Machine-learning estimates, not calculations

NiAl(110) on Ga-ended Ti2GaC(0001) (211 MAX structure); ML-r2SCAN+rVV10 (remark: this method has passed no lab check, and failed one on pairs that react); interface separation energy: 2.75 J/m^2
film of cubic YPtSb(110) on orthorhombic LaScO<sub>3</sub>(001); ML-r2SCAN+rVV10; work of separation per unit area: 1.24 J/m^2
Au(111) on Si-terminated CoSi(111) (FeSi structure); ML-r2SCAN+rVV10 (remark: this method has passed no lab check, and failed one on pairs that react); interface separation energy: 2.74 J/m^2
P2/c YTaO4(001) on I41/amd SrCu2O2(100); ML-r2SCAN+rVV10; work of separation per unit area: 1.24 J/m^2
film of hexagonal ScB<sub>2</sub>(10-11) on tetragonal CsN<sub>3</sub>(110); ML-r2SCAN+rVV10 (remark: this method failed a lab check: work of separation); work of separation per unit area: 0.28 J/m^2
film of rhombohedral PdCoO<sub>2</sub>(0001) on rhombohedral GeTe(11-20); ML-r2SCAN+rVV10 (remark: this method failed a lab check: work of separation); work of separation per unit area: 2.97 J/m^2
Pb(111) on SrO-terminated SrTiO<sub>3</sub>(001) (cubic perovskite structure); ML-r2SCAN+rVV10 (remark: this method failed a lab check: a work of adhesion's change between two substrates); interface separation energy: 0.47 J/m^2
film of orthorhombic TaB(010) on hexagonal NbB<sub>2</sub>(0001); ML-r2SCAN+rVV10; work of separation per unit area: 6.12 J/m^2
film of orthorhombic Ti<sub>2</sub>Se(100) on cubic Li<sub>2</sub>AgSb(110); ML-r2SCAN+rVV10 (remark: this method failed a lab check: work of separation); work of separation per unit area: 1.65 J/m^2
P-3m1 Ta2C(01-11) on P63/mmc LiO(11-20); ML-r2SCAN+rVV10 (remark: this method failed a lab check: work of separation); work of separation per unit area: 4.12 J/m^2
P-3m1 Pr2O2S(0001) on Cmcm BaZnOS(011); ML-r2SCAN+rVV10; work of separation per unit area: 0.76 J/m^2
film of cubic Pb(110) on tetragonal Y<sub>2</sub>BiO<sub>2</sub>(103); ML-r2SCAN+rVV10; work of separation per unit area: 0.73 J/m^2
film of cubic Cu(111) on trigonal BaZnO<sub>2</sub>(10-10); ML-r2SCAN+rVV10 (remark: this method failed a lab check: work of separation); work of separation per unit area: 1.34 J/m^2
Pd(001) on V2C(110) (ζ-Fe2N structure); ML-r2SCAN+rVV10 (remark: this method has passed no lab check, and failed one on pairs that react); interface separation energy: 4.56 J/m^2
film of hexagonal Pd<sub>2</sub>Ge(10-10) on cubic Mg<sub>2</sub>Sn(110); ML-r2SCAN+rVV10 (remark: this method failed a lab check: work of separation); work of separation per unit area: 2.1 J/m^2
film of hexagonal NbSe<sub>2</sub>(0001) on hexagonal CaIn<sub>2</sub>P<sub>2</sub>(0001); ML-r2SCAN+rVV10 (remark: this method failed a lab check: work of separation); work of separation per unit area: 1.29 J/m^2
film of orthorhombic SrZrO<sub>3</sub>(101) on cubic SrTiO<sub>3</sub>(100); ML-r2SCAN+rVV10; work of separation per unit area: 3.07 J/m^2
film of cubic SiC<sub>2</sub>N<sub>4</sub>(110) on cubic CdF<sub>2</sub>(111); ML-r2SCAN+rVV10; work of separation per unit area: 0.24 J/m^2
film of TiSi<sub>2</sub>(111) (Fddd) on cubic PtIn<sub>2</sub>(111); ML-r2SCAN+rVV10; work of separation per unit area: 1.68 J/m^2
film of tetragonal PbTiO<sub>3</sub>(100) on orthorhombic Bi<sub>2</sub>GeO<sub>5</sub>(110); ML-r2SCAN+rVV10; work of separation per unit area: 1.38 J/m^2
film of hexagonal Os(0001) on trigonal PtS<sub>2</sub>(0001); ML-r2SCAN+rVV10 (remark: this method failed a lab check: work of separation); work of separation per unit area: 1.65 J/m^2
In(101) on Sn-terminated CaSnO<sub>3</sub>(010) (orthorhombic perovskite structure); ML-r2SCAN+rVV10 (remark: this method failed a lab check: a work of adhesion's change between two substrates); interface separation energy: 1.13 J/m^2
film of tetragonal Nb<sub>21</sub>S<sub>8</sub>(100) on hexagonal WSe<sub>2</sub>(0001); ML-r2SCAN+rVV10 (remark: this method failed a lab check: work of separation); work of separation per unit area: 0.91 J/m^2
Ni(111) on OsO<sub>2</sub>(101) (rutile structure); ML-r2SCAN+rVV10 (remark: this method has passed no lab check, and failed one on pairs that react); interface separation energy: 2.75 J/m^2
film of cubic LiAlSi(100) on cubic BaSnO<sub>3</sub>(110); ML-r2SCAN+rVV10; work of separation per unit area: 2.88 J/m^2
Pmmn Cu3Sn(001) on Pnma SrNbO3(010); ML-r2SCAN+rVV10; work of separation per unit area: 1.33 J/m^2
film of cubic MgAu(100) on cubic RbI(100); ML-r2SCAN+rVV10 (remark: this method failed a lab check: work of separation); work of separation per unit area: 0.44 J/m^2
film of orthorhombic Cu<sub>3</sub>Ge(100) on trigonal SrGeTeO<sub>6</sub>(0001); ML-r2SCAN+rVV10 (remark: this method failed a lab check: work of separation); work of separation per unit area: 0.45 J/m^2
film of orthorhombic Al<sub>2</sub>TiO<sub>5</sub>(010) on rhombohedral GaF<sub>3</sub>(10-14); ML-r2SCAN+rVV10; work of separation per unit area: 1.78 J/m^2
Fm-3m LuS(100) on Im-3m W(110); ML-r2SCAN+rVV10; work of separation per unit area: 2.42 J/m^2
film of cubic V<sub>3</sub>Sb(100) on cubic LaTe(100); ML-r2SCAN+rVV10; work of separation per unit area: 1.56 J/m^2
rhombohedral SbI3(10-11) on a tetragonal Cu2ZnGeS4(001) substrate; ML-r2SCAN+rVV10; work of separation per unit area: 0.33 J/m^2